ML-r²SCAN+rVV10 with HSE06 band edges predicts that a Co(0001) contact to single-layer PdSe₂ (remark: this method failed a lab check) has an n-type SBH of 1.05 eV.